{"formula": "amorphous silicon lanthanum aluminum oxide (La/(Si+La+Al) = 0.28, Al/(Si+La+Al) = 0.14)", "xc": "ML-r2SCAN+rVV10", "remark": "a learned potential made the glass", "elastic modulus (E) [GPa]": 75}
{"formula": "SrSc2O6", "sg": "P3_1", "xc": "ML-r2SCAN+U", "G-modulus [GPa]": 53}
{"formula": "FeNiSb2", "sg": "P4mm", "xc": "ML-DFT-HSE06", "estimated band gap Eg [eV]": 0.0}
{"formula": "Zr2Ga/In2AsP(001) contact", "xc": "ML-DFT-r2SCAN", "interface energy per unit area [J m⁻²]": -0.7}
{"formula": "Cr3Ta on amorphous HfSiO4", "xc": "ML-DFT-r2SCAN", "remark": "a learned potential made the glass; this method failed a lab check", "WF_eff [eV]": 4.2}
{"formula": "4H-SiC–Mg0.7Zr0.3O1.3 interface", "xc": "ML-r2SCAN with hybrid band edges", "remark": "a learned potential made the glass; this method failed a lab check", "ΔEc (Mg0.7Zr0.3O1.3 relative to 4H-SiC) [eV]": 0.4}
{"formula": "Ba3Pb2S7", "sg": "Cmcm", "case": "neutral vacant Ba site, Ba-rich", "xc": "ML-r2SCAN+U", "formation enthalpy [eV]": 6.3}
{"formula": "Nb12WSn3", "sg": "Pmmm", "xc": "ML-DFT-PBEsol", "estimated band gap Eg [eV]": 0.0}